Surrogate-model predictions

The F-Cu pair (F<sub>i</sub>–Cu<sub>i</sub>) in monoclinic hafnia (P2<sub>1</sub>/c, no. 14) was studied in ML-estimated hybrid DFT (HSE06) (remark: shallow levels aren't counted), where its E(+2/+1) - E<sub>VBM</sub> equals 0.99 eV.